Estimates, from a fitted model

For each compound: ML-estimated volume per atom [Å³]; ML-estimated formation enthalpy [eV/atom]; ML-estimated melting temperature [K]
CoGd3Sb2O9, 13.74 -2.66 1663
Zr2Al0.15Sn0.85C (P63/mmc), 17.53 -0.89 2299
Cs2Ga2Sc2O7, 15.81 -2.80 1700
BaGeAu, 27.6 -0.69 1313
FeH5C6N0.8ClO4F1.2, 12.21 -0.71 552
MgFe2H4O2Cl8 (C2/c), 18.50 -1.26 522
Mo3I2F16, 18.03 -2.21 411
Ba3La5Cl, 43.2 -0.49 1106
Ag2H10RuN2O2F4, 9.49 -0.94 496
Co2Li2BeO4, 9.49 -1.97 1524
Sr3B8P6O6, 14.84 -1.69 1461
Zn0.71In0.29S (P63mc), 21.6 -0.92 1514
BaIn6Ag2Se11, 28.1 -0.73 1217
PrNaSe2O8, 13.73 -1.77 1108
Ge5Nb3Te, 17.85 -0.44 1728
AuBi2LiO5, 14.31 -1.12 1116